* RbSb2 (space group #12), Y_{Sb} center: ML-HSE06 hybrid DFT (remark: further charges may be stable) ε(0/-) − Ev 0.61 eV
* YAM (yttrium aluminium monoclinic), Bi_{Y} center: ML-HSE06 hybrid DFT (remark: further charges may be stable) ε(0/-) − Ev 4.88 eV
* Sr7Hf(BO3)6 (space group #148), Ta_{Hf} center: ML-HSE06 hybrid DFT (remark: further charges may be stable) ε(0/-) − Ev 4.79 eV
* germanium(IV) oxide (GeO2) (space group #60), C_{O} center: ML-DD-RSH-CAM (remark: further charges may be stable) ε(0/-) − Ev 4.02 eV
* Cs3Ag3Te2Se (space group #2), V_{Cs} center: ML-r²SCAN+rVV10 with HSE06 band edges (remark: further charges may be stable) ε(0/-) − Ev 0.18 eV
* Na7ScIn14F52 (space group Cmmm), Th on Na's site: ML-r²SCAN with HSE06 band edges (remark: further charges may be stable) ε(0/-) − Ev 5.91 eV
* orthorhombic zirconium phosphate tungstate, Co_{Zr} center: ML-r²SCAN with HSE06 band edges (remark: further charges may be stable) ε(0/-) − Ev 1.54 eV
* lithium hexafluoroarsenate(V) (LiAsF6) (space group #148), N_{F} center: ML-r²SCAN with HSE06 band edges (remark: further charges may be stable) ε(0/-) − Ev 5.31 eV
* YAgS2 (space group P2/m), S on Ag's site: ML-HSE06 hybrid DFT (remark: further charges may be stable) ε(0/-) − Ev 0.69 eV
* tripotassium antimonide (K3Sb) (space group #225), C_{Sb} center: ML-r²SCAN+rVV10 with HSE06 band edges (remark: further charges may be stable) ε(0/-) − Ev 1.59 eV
* Na2CaPaS4 (space group #10), Co_{Pa} center: ML-HSE06 hybrid DFT (remark: further charges may be stable) ε(0/-) − Ev 0.51 eV
* SrZr4(AsO4)6 (space group #148), N_{O} center: ML-r²SCAN with HSE06 band edges (remark: further charges may be stable) ε(0/-) − Ev 2.84 eV